Surrogate-model predictions

C on O's site next to interstitial Be in HfO2 (Pca21) was studied in ML-HSE06 hybrid DFT, where its complex binding energy for neutral pair from neutral constituents (energy released on pairing) equals 4.69 eV. Ca on Al's site next to interstitial Cl in alpha-Al2O3 (R-3c) was studied in ML-HSE06 hybrid DFT (remark: shallow levels aren't counted), where its (+2/+3) defect level above the top of the valence band equals 0.12 eV. Diffusion of Si-site Br via Si vacancies in diamond-cubic silicon (q = -1) was studied in ML-HSE06 hybrid DFT, where its migration barrier equals 1.81 eV.